Estimates for ideal, clean interfaces

Q: What does ML-estimated r²SCAN+rVV10 give for anti-ThCr2Si2-type Gd2BiO2(103)/hexagonal BaAg5(10-10)?
A: The W_sep is 1.15 J m-2.

Task: estimate the ML-estimated r²SCAN+rVV10 result for Ni(001) on V-ended V3Si(001) (A15 structure) (remark: this method has passed no lab check, and failed one on pairs that react).
Answer: W_sep 5.02 J m-2